Wherever a method is named below, the value is a machine-learned estimate of what it would give, not a calculation or measurement. Some random noise has been added.

The impurity-modified work of separation for Ru (0001)/SrO (001) with 1/2 ML of N between film and substrate (remark: this method failed a lab check: a work of adhesion's change between two substrates), according to estimated r2SCAN+rVV10, is 1.1 J/m².
Modelling rhenium incorporated on the germanium sublattice complexed with indium incorporated on the germanium sublattice in zinc-blende Si$_{0.5}$Ge$_{0.5}$ (an ordered alloy) with estimated HSE06 hybrid DFT, one finds that the binding energy of the complex (> 0 is attractive) for neutral pair from neutral constituents is 0.16 eV.
If estimated HSE06 hybrid DFT is used for an As–Y defect pair (As_Ge–Y_Ge) in Ge, the resulting binding energy (positive means attraction) for neutral pair from neutral constituents is 2.02 eV.
Checked the estimated r2SCAN+rVV10 relaxed work of separation (cost per unit area of detaching the film, with the impurity on the more favourable face) for an overlayer of Ca (111) on ScB2 (10-11) with 12.7 atoms/nm² of P at the buried interface (remark: this method has passed no lab check, and failed one on pairs that react) and got 1.5 J/m².
Based on estimated r2SCAN meta-GGA, the segregation energy (best interface site versus semiconductor bulk, negative values favour pile-up) for substitutional B on the Ge site at the Rh (fcc)/Ge (100) interface (remark: an idealized interface) is estimated at -0.55 eV.
Note on the N–Mg complex (N_{i}–Mg_{Si}) in zirconium(IV) silicate (I4_1/amd): binding energy of the complex (positive if bound) for neutral defects with estimated HSE06 hybrid DFT is 3.56 eV.
For reference, the estimated r2SCAN meta-GGA energy of segregation (dopant at the optimal interface site minus dopant in the semiconductor) for an interface between Al2Hf2O7 and Si (100) containing one Mn atom in an interstitial position (remark: an idealized interface; a learned potential made the glass) is 0.0 eV.
Estimated HSE06 hybrid DFT E_bind for neutral defects (positive if bound) for the barium-silver pair (Ba_Si–Ag_i) in Si: 2.61 eV.
For reference, the estimated HSE06 hybrid DFT pair binding energy for neutral defects (positive = bound) for a substitutional beryllium dopant next to a substitutional hafnium dopant in diamond-cubic Ge is about 0.53 eV.
Here the interfacial segregation energy for the Sn_Si substitutional defect at the interface of SiGe (100) with an overlayer of Dy2O3 (remark: an idealized interface; a learned potential made the glass) is given by estimated r2SCAN meta-GGA as -0.20 eV.
The short answer is that the estimated r2SCAN meta-GGA solute segregation energy (energy with the dopant at its preferred interface site less that with it in the semiconductor) for interstitial Cu in the interfacial region of La5Si3/Ge (100) (remark: an idealized interface) is -1.8 eV.
In the estimated HSE06 hybrid DFT description of the Se_N-P_N associate in h-BN, the binding energy Eb (energy released on pairing) for neutral defects is 1.55 eV.
Entry for an interstitial Fe atom complexed with an interstitial Mo atom (Fe<sub>i</sub>–Mo<sub>i</sub>) in diamond cubic Si (Fd-3m, #227): estimated HSE06 hybrid DFT binding energy (positive if they attract) (between neutral defects) = 1.4 eV.
In the case of a single Si atom replacing Ge at the interface that Ge (111) forms with TiSi (FeB type) (remark: an idealized interface), the segregation energy (negative when the best interface site is more stable than a site inside the semiconductor) from estimated r2SCAN meta-GGA is -0.1 eV.
With the estimated r2SCAN+rVV10 functional, the relaxed work of separation for AlF3 (10-10) covered first with Ti at an areal density of 10.0 nm^-2 and then with Ta (110) (remark: this method failed a lab check: a work of adhesion's change between two substrates) works out to 1.76 J/m².
